Estimates from a network trained on simulations for possibly hypothetical materials (not first-principles results).

When a-Zr0.71Sn0.29O2 is calculated with ML-r2SCAN+rVV10 (remark: a learned potential made the glass), the formation energy per atom (E_form) is -3.1 eV/atom. We ran ML-r2SCAN+rVV10 on the ZnP2(001) (P4_32_12)/BaTiO3(010) (Amm2) interface (remark: this method failed a lab check) and found that its W_sep is 0.8 J/m². When ScTiAs2(001) (P2_1/c, no. 14) is calculated with ML-r2SCAN meta-GGA, the vacuum work function is 4.2 eV. We ran ML-r2SCAN meta-GGA on Bi2Mo3O12(112) (P-4, no. 81) (from the bulk band edges) and found that its VBM depth below vacuum is 7.7 eV. When Sc3Bi2P (P-3m1, no. 164) is calculated with ML-r2SCAN meta-GGA, the ΔE_f is -1.1 eV/atom. When CdZn7O8(11-1) (Cm, no. 8) is calculated with ML-r2SCAN meta-GGA, the VBM depth below vacuum is 5.9 eV. We ran ML-r2SCAN meta-GGA on a-SiO2 covered by AuCo (remark: a learned potential made the glass; this method failed a lab check) and found that its effective work function is 4.6 eV. We ran ML-r2SCAN with HSE06's shift on amorphous Hf66Zr23Al11 oxide (remark: a learned potential made the glass; this method failed a lab check) and found that its estimated Tauc gap is 5.3 eV. When Ho2FeSi2(010) (Immm, no. 71) is calculated with ML-r2SCAN meta-GGA, the vacuum work function is 3.8 eV. We ran ML-r2SCAN+rVV10 on VNiSb3Se9 (P2_12_12, no. 18) and found that its estimated band gap is 0.3 eV. We ran ML-r2SCAN meta-GGA on ScAl2Si2(01-11) (P-3m1, no. 164) and found that its vacuum work function is 4.1 eV. We ran ML-r2SCAN+rVV10 on CdZnS2 (R3m) and found that its modulus of rigidity is 23 GPa. We ran ML-r2SCAN meta-GGA on AgNiTe4 (P2/c) and found that its ΔE_f is -0.1 eV/atom. We ran ML-r2SCAN+rVV10 on bilayer MnS2 (remark: this method failed a lab check) and found that its work of separation W_sep is 0.30 J/m². We ran an ML model of the study of adsorption in HSE06 (starting from r2SCAN's structures) on CuNi(110) (Pm-3m, no. 221) and found that its ΔE_ads(CO) at the HSE06 level is -2.0 eV. When a-Si0.61Mg0.2B0.19O1.705 is calculated with ML-r2SCAN+rVV10 (remark: a learned potential made the glass), the formation energy per atom (E_form) is -2.9 eV/atom.